Estimates for ideal, clean interfaces

Task: estimate the ML-estimated r²SCAN+rVV10 result for a zirconium nitride (100) (Fm-3m)/technetium (10-10) (P6_3/mmc) stack.
Answer: work of separation 3.2 J/m²

Task: estimate the ML-estimated r²SCAN+rVV10 result for a rhodium (100) (Fm-3m)/tantalum iridium telluride (001) (Pmn2_1) stack.
Answer: work of separation 1.9 J/m²

Task: estimate the ML-estimated r²SCAN+rVV10 result for Pm-3m SrHg(100) on C2/m AlWO4(20-1) (remark: this method failed a lab check: work of separation).
Answer: work of separation 2.3 J/m²

Q: What does ML-estimated r²SCAN+rVV10 give for Pm-3m Pd3Sn(110) on C2/c Cu6Sn5(100)?
A: The work of separation is 2.7 J/m².